amorphous La53V47 oxynitride with 18% N | ML-r2SCAN+rVV10 (remark: a learned potential made the glass) | per-atom formation energy -3.06 eV/atom
amorphous W-P-Co-N (20 at.% P, 12 at.% Co and 11 at.% N, balance W) | ML-DFT-r2SCAN (remark: a learned potential made the glass) | per-atom formation energy 0.04 eV/atom
amorphous hafnium tantalum titanium oxide (Hf0.39Ta0.39Ti0.22O2.195) | ML-r2SCAN+rVV10 (remark: a learned potential made the glass) | per-atom formation energy -3.35 eV/atom
amorphous zirconium gallium titanium oxide (Zr0.53Ga0.31Ti0.16O1.845) | ML-r2SCAN+rVV10 (remark: a learned potential made the glass) | per-atom formation energy -3.16 eV/atom
amorphous C57H43 at 1.526 g/cm³ | ML-r2SCAN+rVV10 (remark: a learned potential made the glass) | per-atom formation energy 0.12 eV/atom
amorphous Te-Se-Si-Ag (26 at.% Se, 17 at.% Si and 10 at.% Ag, balance Te) | ML-r2SCAN+rVV10 (remark: a learned potential made the glass) | per-atom formation energy -0.06 eV/atom
amorphous Se-Sr-Ta (15 at.% Sr and 7 at.% Ta, balance Se) | ML-r2SCAN+rVV10 (remark: a learned potential made the glass) | per-atom formation energy -0.52 eV/atom
amorphous Ti-B-W (14 at.% B and 13 at.% W, balance Ti) | ML-DFT-r2SCAN (remark: a learned potential made the glass) | per-atom formation energy -0.02 eV/atom
amorphous W-Nb-Si-P (28 at.% Nb, 17 at.% Si and 5 at.% P, balance W) | ML-DFT-r2SCAN (remark: a learned potential made the glass) | per-atom formation energy 0.00 eV/atom
amorphous Te-Se-Sb (34 at.% Se and 28 at.% Sb, balance Te) | ML-r2SCAN+rVV10 (remark: a learned potential made the glass) | per-atom formation energy -0.05 eV/atom
amorphous Al39.8La4.4O34.6N21.2 | ML-r2SCAN+rVV10 (remark: a learned potential made the glass) | per-atom formation energy -2.51 eV/atom
amorphous Si23.8Al9.4Zr4.5O45.5N16.8 | ML-r2SCAN+rVV10 (remark: a learned potential made the glass) | per-atom formation energy -2.51 eV/atom
amorphous (Hf0.65Ti0.3Si0.05)O2 | ML-r2SCAN+rVV10 (remark: a learned potential made the glass) | per-atom formation energy -3.57 eV/atom
amorphous Se-Ge-Te (30 at.% Ge and 12 at.% Te, balance Se) | ML-r2SCAN+rVV10 (remark: a learned potential made the glass) | per-atom formation energy -0.15 eV/atom
amorphous W79Hf11Si10 oxide | ML-r2SCAN+rVV10 (remark: a learned potential made the glass) | per-atom formation energy -2.41 eV/atom
amorphous tin aluminum gallium oxide (Sn0.47Al0.27Ga0.26O1.735) | ML-r2SCAN+rVV10 (remark: a learned potential made the glass) | per-atom formation energy -2.15 eV/atom
amorphous Si50Al37B13 oxide | ML-r2SCAN+rVV10 (remark: a learned potential made the glass) | per-atom formation energy -2.96 eV/atom
amorphous Y21Se73Te6 | ML-r2SCAN+rVV10 (remark: a learned potential made the glass) | per-atom formation energy -0.72 eV/atom
amorphous Ge34In33Hf33 oxide | ML-r2SCAN+rVV10 (remark: a learned potential made the glass) | per-atom formation energy -2.41 eV/atom
amorphous hafnium zirconium silicon aluminum oxide (Hf0.54Zr0.2Si0.13Al0.13O1.935) | ML-r2SCAN+rVV10 (remark: a learned potential made the glass) | per-atom formation energy -3.55 eV/atom
amorphous silicon tantalum niobium oxide (Si0.56Ta0.23Nb0.21O2.22) | ML-r2SCAN+rVV10 (remark: a learned potential made the glass) | per-atom formation energy -2.93 eV/atom
amorphous Hf27Mg16.6O28.2N28.2 | ML-r2SCAN+rVV10 (remark: a learned potential made the glass) | per-atom formation energy -2.45 eV/atom
amorphous Fe-W-B (31 at.% W and 19 at.% B, balance Fe) | ML-DFT-r2SCAN (remark: a learned potential made the glass) | per-atom formation energy 0.17 eV/atom
amorphous Ti59Nb23Ta18 oxide | ML-r2SCAN+rVV10 (remark: a learned potential made the glass) | per-atom formation energy -3.13 eV/atom